Calculated results with some random noise added

[approximate HSE06] ZB GaAs, defect pair of a carbon atom occupying an arsenic lattice site and a boron atom occupying a gallium lattice site: binding energy (positive if they attract) (B_Ga(0) + C_As(-1) → B_Ga–C_As(-1)) = -0.67 eV
[approximate HSE06] h-BN [P63/mmc], B on N's site next to Mg on B's site: binding energy (positive if they attract) (between neutral defects) = 2.99 eV
[approximate HSE06] 2H-MoS2, defect pair of a selenium atom occupying a sulfur lattice site and a niobium atom occupying a molybdenum lattice site: binding energy (positive if they attract) (between neutral defects) = -0.3 eV
[approximate HSE06] bixbyite In2O3 [Ia-3], Zn on In's site next to interstitial H: binding energy (positive if they attract) (between neutral defects) = 2.34 eV
[approximate HSE06] ordered Hf0.5Zr0.5O2 [Pc, #7], defect pair of a lanthanum atom occupying a zirconium lattice site and an aluminum atom occupying a hafnium lattice site, ordered alloy phase (remark: Al_Hf–La_Zr(0) can rearrange into a lower defect; the host may rearrange around Al_Hf–La_Zr(0); Al_Hf–La_Zr can rearrange into a lower defect): binding energy (positive if they attract) (between neutral defects) = 1.47 eV
[approximate HSE06] MgO [Fm-3m], Ga on Mg's site next to N on O's site: binding energy (positive if they attract) (Ga_Mg(+1) + N_O(-1) → Ga_Mg–N_O(0)) = 1.23 eV
[approximate HSE06] 2H-AlN, defect pair of a titanium atom occupying an aluminum lattice site and a germanium atom occupying an aluminum lattice site: binding energy (positive if they attract) (between neutral defects) = 0.84 eV
[approximate HSE06] cubic Sc2O3 [Ia-3, #206], defect pair of a scandium monovacancy and an aluminum atom occupying a scandium lattice site (remark: the host may rearrange around Al_Sc–v_Sc(+2); the host may rearrange around v_Sc(+2); a lower state of v_Sc(+2) may be missing): binding energy (positive if they attract) (Al_Sc(0) + v_Sc(+2) → Al_Sc–v_Sc(+2)) = 0.87 eV
[approximate HSE06] monoclinic ZrO2 [P21/c, #14], defect pair of a silicon atom occupying a zirconium lattice site and a magnesium atom occupying a zirconium lattice site (remark: the host may rearrange around Mg_Zr–Si_Zr(0)): binding energy (positive if they attract) (between neutral defects) = 0.8 eV
[approximate HSE06] baddeleyite-type HfO2, defect pair of a zirconium atom occupying a hafnium lattice site and a titanium atom occupying a hafnium lattice site: binding energy (positive if they attract) (Ti_Hf(+1) + Zr_Hf(0) → Ti_Hf–Zr_Hf(+1)) = -0.11 eV
[approximate HSE06] zircon-type HfSiO4, defect pair of a silicon antisite on the hafnium site and a phosphorus atom occupying a silicon lattice site: binding energy (positive if they attract) (between neutral defects) = 2.33 eV
[approximate HSE06] wurtzite GaN, defect pair of a fluorine interstitial defect and a silicon atom occupying a gallium lattice site (remark: F_i can rearrange into a lower defect): binding energy (positive if they attract) (between neutral defects) = 3.13 eV
[approximate HSE06] beta-Ga2O3 [C2/m], vacancy of Ga next to interstitial H (remark: v_Ga–H_i can rearrange into a lower defect; v_Ga can rearrange into a lower defect): binding energy (positive if they attract) (v_Ga(-3) + H_i(+1) → v_Ga–H_i(-2)) = 2.37 eV
[approximate HSE06] rhombohedral LaAlO3, defect pair of an oxygen monovacancy and an aluminum monovacancy (remark: the host may rearrange around v_Al–v_O(+3); the host may rearrange around v_Al(+1)): binding energy (positive if they attract) (v_Al(+1) + v_O(+2) → v_Al–v_O(+3)) = 1.69 eV